# Estimates from a network trained on simulations for known or invented materials (not first-principles results)

Y$_{2}$Ru$_{2}$Rh$_{2}$C in No. 12, (001) surface by ML-r²SCAN → direction-averaged surface stress (tensile positive) 1.75 N/m
LiSr$_{2}$N in No. 137, (101) surface by ML-r2SCAN+rVV10 → direction-averaged surface stress (tensile positive) 0.39 N/m
Tm$_{2}$Cu$_{2}$Cd in No. 127, (201) surface by ML-r²SCAN → direction-averaged surface stress (tensile positive) 0.62 N/m
Cd$_{4}$ScO$_{6}$ in No. 167, (01$\bar{1}$2) surface by ML-r2SCAN+U → direction-averaged surface stress (tensile positive) 0.44 N/m
Nb2PdSe6 in C2/m, (201) surface by ML-r2SCAN+rVV10 → direction-averaged surface stress (tensile positive) 0.34 N/m
Mg2Lu2(B2O5)(BO3)2 in P-1, (010) surface by ML-r²SCAN → direction-averaged surface stress (tensile positive) 1.05 N/m
YZn$_{2}$Ag$_{2}$ in No. 164, (01$\bar{1}$2) surface by ML-r²SCAN → direction-averaged surface stress (tensile positive) 0.82 N/m
AlCoBSbO$_{6}$ in No. 7, (010) surface by ML-r²SCAN → direction-averaged surface stress (tensile positive) 0.23 N/m
Cu$_{6}$TaNbTe$_{8}$ in No. 115, (112) surface by ML-r2SCAN+rVV10 → direction-averaged surface stress (tensile positive) 0.13 N/m
Ti$_{2}$MnSi$_{2}$ in No. 12, (001) surface by ML-r²SCAN → direction-averaged surface stress (tensile positive) 1.07 N/m
Ru$_{2}$MnSi in No. 225, (331) surface by ML-r²SCAN → direction-averaged surface stress (tensile positive) 2.72 N/m
Rh$_{3}$Ge$_{4}$ in No. 12, (100) surface by ML-r²SCAN → direction-averaged surface stress (tensile positive) 0.59 N/m
Pr$_{2}$Ni$_{2}$Ge in No. 71, (001) surface by ML-r²SCAN → direction-averaged surface stress (tensile positive) 1.83 N/m
Au2HfTe3 in C2/m, (100) surface by ML-r2SCAN+rVV10 → direction-averaged surface stress (tensile positive) -0.03 N/m
SnP2O6 in R-3, (21-34) surface by ML-r²SCAN → direction-averaged surface stress (tensile positive) 0.38 N/m
Y$_{3}$SiPd$_{2}$Au$_{2}$C in No. 139, (103) surface by ML-r²SCAN → direction-averaged surface stress (tensile positive) 1.23 N/m